Properties predicted by machine learning for real and hypothetical materials

CaPtSi2 (calcium platinum silicide) (Immm), (103) slab
functional: ML-r²SCAN
vacuum work function: 3.8 eV

LaHfScAgH6 (Immm), (001) slab
functional: ML-r²SCAN
vacuum work function: 2.7 eV

Mn2Ga3Si2 (manganese gallium silicide) (I4/mmm), (102) slab
functional: ML-r²SCAN
vacuum work function: 4.4 eV

intermetallic Os2TaIn (Fm-3m), (110) slab
functional: ML-r²SCAN+rVV10
vacuum work function: 4.8 eV